Estimates from a network trained on simulations for materials that may not exist

formula; symmetry; system; theory; total energy change on exchanging the positions of two nearby atoms [eV]
Hf5Ge3B; P63/mcm; B–Ge antisite pair, charge: 0; ML-DFT (r2SCAN); 2.38